A fitted model's guesses for known or invented materials (not calculations).

Compound	Functional	Remark	n-type Schottky barrier [eV]
Fm-3m Co2FeAl(111) on Pnma BaBr2(100)	ML-r2SCAN+rVV10 with HSE06 band edges	this method failed a lab check	1.67
P-3m1 TiTe₂(0001)/P6₃22 SrTa₄O₁₁(11-22) stack	ML-r2SCAN+rVV10 with HSE06 band edges	this method failed a lab check	2.47
Fm-3m Pd(111)/Cmcm TlI(010) stack	ML-r2SCAN+rVV10 with HSE06 band edges	this method failed a lab check	0.92
Im-3m Mo(111)/P3₁21 Se(10-10) stack	ML-r2SCAN+rVV10 with HSE06 band edges	this method failed a lab check	1.11
P4/nmm TaMoN(001) on P42/mnm ZnSb2O6(100)	ML-r2SCAN+rVV10 with HSE06 band edges	this method failed a lab check	-0.35
Fd-3m YNi2(111) on P63/mmc ScAl3C3(0001)	ML-r2SCAN+rVV10 with HSE06 band edges	this method failed a lab check	0.39
P-31c Ti₃O(0001)/P6₃/mmc BaNiO₃(10-10) stack	ML-r2SCAN+rVV10 with HSE06 band edges	this method failed a lab check	0.61
Cmcm FeAl₆(111)/Fd-3m Si(100) stack	ML-r2SCAN+rVV10 with HSE06 band edges	this method failed a lab check	0.55
Pnma IrGe(001)/Cmce Bi₂TeO₆(010) stack	ML-r2SCAN+rVV10 with HSE06 band edges	this method failed a lab check	0.40
Pnnm Pd₂B(110)/P4₂/mnm SnO₂(110) stack, lattice match 3	ML-r2SCAN+rVV10 with HSE06 band edges	this method failed a lab check	-0.20
I4/mmm ZrH₂(101)/Ia-3 Lu₂O₃(110) stack	ML-r2SCAN+rVV10 with HSE06 band edges	this method failed a lab check	1.68
Pm-3m Ti₃InN(111)/I-42d AgAlTe₂(101) stack	ML-r2SCAN+rVV10 with HSE06 band edges	this method failed a lab check	0.96